## monoclinic Fe<sub>2</sub>Be<sub>6</sub>Au (#12)
ML-r²SCAN results
cohesive energy with spin-orbit coupling: 4.02 eV/atom

## triclinic ZnSb<sub>2</sub>F<sub>12</sub> (#2)
ML-r2SCAN+rVV10 and r2SCAN results
electron polaron binding: 178 meV

## La4Se2S (Cmmm)
ML-r²SCAN results
universal anisotropy index: 1.25

## Sr4Mn3CuBi6O20 (P-1)
ML-r2SCAN+U results
magnon bandwidth: 36 meV

## monoclinic CaY<sub>2</sub>ScSe<sub>4</sub> (#10)
ML-r²SCAN results
rms Fermi velocity: 6.31 ×10⁵ m/s

## Li2CdSiSe4 (Pmn21)
ML-r2SCAN+rVV10 shifted to the HSE06 gap results
birefringence at 589 nm: 0.044

## orthorhombic SrCo<sub>5</sub>P<sub>3</sub> (#63)
ML-r²SCAN results
volume: 13.1 Å³/atom

## triclinic Mg<sub>4</sub>Zn<sub>10</sub>Cu<sub>5</sub>Ni<sub>5</sub> (#1)
ML-r²SCAN results
reflectance (450 nm): 58.3 %

## orthorhombic ordered Hg<sub>0.5</sub>Zn<sub>0.5</sub>Te (#26)
ML-r2SCAN+rVV10 results
isochoric specific heat at 298 K: 0.186 J/(g K)

## orthorhombic Cd<sub>2</sub>SiSn<sub>2</sub>RhAu<sub>6</sub> (#59)
ML-r²SCAN results
interband ε2 (2 eV): 18.9

## orthorhombic C<sub>17</sub>H<sub>19</sub>BrO (#64)
ML-r2SCAN with spin–orbit coupling results
conduction spin splitting coefficient α: 0.0000 eV Å

## CaAuAg2Ga2 (P-3m1)
ML-r²SCAN results
width of hyperbolic range: 0.025 eV